Machine-learning estimates, not calculations

zinc-blende Si0.5Ge0.5 (F-43m), defect pair of arsenic at the silicon position and vanadium at the silicon position, an ordered alloy
functional: ML-estimated HSE06
binding energy (positive if they attract) (between neutral defects): 0.83 eV

2H-AlN, nearest-neighbor pair of a Mn interstitial and Hf substituting for Al
functional: surrogate HSE06
remark: shallow levels aren't counted
transition level for +3/+2 relative to the VBM: 1.34 eV

cubic Y2O3 (Ia-3), Ta on Y's site next to a vacancy of Y
functional: surrogate HSE06
equilibrium binding energy at the conduction band's bottom: 0.1 eV

m-ZrO2, single Zr vacancy and La occupying one Zr site side by side
functional: surrogate HSE06
pair binding energy (La_Zr(-1) + v_Zr(0) → La_Zr–v_Zr(-1)): 0.88 eV

diamond cubic Si, nearest-neighbor pair of a Co_i interstitial and C in place of one Si atom
functional: estimated HSE06
binding energy (positive if they attract) (between neutral defects): 0.08 eV

Al2O3 (R-3c), interstitial S diffusion, corundum, charge 0
functional: surrogate HSE06
migration barrier: 1.53 eV

C (Fd-3m), Au on C's site next to Be on C's site
functional: surrogate HSE06
remark: shallow levels aren't counted
transition level above valence band (0/-1): 2.4 eV

3C-SiC, defect pair of vanadium in an interstitial position and substitutional Na on the C site
functional: ML-estimated HSE06
association energy (Fermi level in the middle of the gap, energy released on pairing): 2.53 eV

wurtzite ZnO, complex of a C_O substitution and a silicon atom occupying a zinc site
functional: estimated HSE06
complex binding energy with E_F at the conduction band's bottom: 1.73 eV

β-Si3N4 (P63/m), Ge substituting for Si paired with Te substituting for N
functional: ML-HSE06
binding energy (positive if they attract) (Ge_Si(0) + Te_N(-1) → Ge_Si–Te_N(-1)): 2.21 eV

Ge (Fd-3m), interstitial Fe diffusion, diamond-cubic, charge +3
functional: ML-HSE06
migration barrier: 0.71 eV

zinc-blende BAs, nearest-neighbour pair of one N atom in an interstitial position and a vacancy left by a missing B atom
functional: surrogate HSE06
remark: shallow levels aren't counted
ε(+1/0) − E_V: 0.05 eV

cubic BN, Mg replacing a B atom beside an As atom occupying a B site
functional: estimated HSE06
binding energy (positive if they attract) (between neutral defects): 4.08 eV

low quartz (SiO2), substitutional Ga on the Si sublattice paired with I in place of one O atom
functional: surrogate HSE06
remark: shallow levels aren't counted
thermodynamic charge transition level (+2/+1) from the valence band: 0.79 eV

HfZrO4 (Pc), Sr on Hf's site next to interstitial O, an ordered alloy
functional: surrogate HSE06
remark: shallow levels aren't counted
transition level above valence band (-2/-4): 2.53 eV

hafnon, HfSiO4, La on Si's site next to a vacancy of O
functional: surrogate HSE06
binding energy, neutral complex from neutral partners: 4.3 eV

β-Ga2O3 (C2/m), nearest-neighbour pair of interstitial C and Si on the Ga sublattice
functional: ML-estimated HSE06
charge-neutral pair binding energy: 0.16 eV

rock-salt MgO, 1NN complex of C at a site normally held by O with the Cl interstitial
functional: estimated HSE06
energy released by the reaction C_O(-1) + Cl_i(-1) → C_O–Cl_i(-2): 0.82 eV

GaAs, Nb(i) in charge state +1, zinc-blende
functional: surrogate r2SCAN
migration barrier: 1.47 eV

fluorite CaF2, Hf_Ca with a neighbouring V_Ca with charge -2
functional: ML-estimated r2SCAN
kinetic barrier to long-range diffusion: 2.52 eV

zinc-blende GaP, Be replacing a Ga atom paired with Se replacing a P atom
functional: ML-HSE06
charge-conserving binding energy for Be_Ga(-1) + Se_P(+1) → Be_Ga–Se_P(0): 0.61 eV

rhombohedral LaAlO3, N on O's site next to interstitial Na
functional: ML-predicted HSE06
binding energy with the Fermi level at the valence band's top: -0.32 eV

polar orthorhombic HfO2, first-neighbour pair formed by one C atom in place of a host O atom and a single Nb atom replacing Hf
functional: ML-predicted HSE06
pair binding energy (C_O(+6) + Nb_Hf(+1) → C_O–Nb_Hf(+7)): -1.06 eV

zinc-blende ZnTe, F substituting for Te in the first coordination shell of K substituting for Zn
functional: ML-HSE06
binding energy (positive if they attract) (Fermi level at the valence band's top): 1.37 eV